Machine-learning estimates, not calculations

At the estimated HSE06 hybrid DFT level, Be on Hf's site next to interstitial O in monoclinic HfO2 (P21/c) (remark: shallow levels aren't counted) shows an acceptor level (0/−1) below Ec of 3.82 eV.